Machine-learning estimates, not calculations

According to surrogate HSE06 hybrid DFT, As migration by the vacancy mechanism in HfO2 (space group Pca21) (polar orthorhombic, on O's site, paired with a vacancy of O, charge +1) has a migration barrier of 2.16 eV.
According to surrogate HSE06 hybrid DFT, interstitial Mn next to interstitial Ni in 4H-SiC (space group P63mc) (remark: shallow levels aren't counted) has a donor level (+/0) above Ev of 2.1 eV.
At the ML-estimated HSE06 hybrid DFT level, the Ti–Ta complex (Ti_Ga–Ta_Ga) in GaN shows an E_bind (energy cost of separating the pair) for Ta_Ga[2+] + Ti_Ga[+] ⇌ (Ta_Ga–Ti_Ga)[3+] of -0.8 eV.
At the estimated HSE06 hybrid DFT level, the Cu–C complex (Cuᵢ–C_O) in sapphire (Al₂O₃) shows an E_bind (energy cost of separating the pair) for C_O[0] + Cuᵢ[+] ⇌ (C_O–Cuᵢ)[+] of 1.6 eV.
At the estimated HSE06 hybrid DFT level, a vacancy of Si next to interstitial Ni in diamond cubic Si (space group Fd-3m) shows an E_bind (energy cost of separating the pair) for V_Si[2-] + Niᵢ[0] ⇌ (V_Si–Niᵢ)[2-] of 1.5 eV.
At the estimated r2SCAN meta-GGA level, the Re–vacancy pair moving on the Zr sublattice in tetragonal ZrO₂ (space group P4₂/nmc) (-3 charge state) shows a migration barrier of 3.46 eV.
At the ML-HSE06 hybrid DFT level, interstitial K next to interstitial Zn in wurtzite ZnO (space group P63mc) shows an E_bind (energy cost of separating the pair) for neutral pair from neutral constituents of -0.39 eV.
According to ML-estimated r2SCAN meta-GGA, the Li–vacancy pair moving on the Al sublattice in AlN (-5 charge state) has a migration barrier of 2.09 eV.
At the surrogate HSE06 hybrid DFT level, Cu on Si's site next to Hf on Si's site in alpha-quartz SiO2 (space group P3221) (remark: shallow levels aren't counted) shows a triple acceptor level (2-/3-) above Ev of 5.04 eV.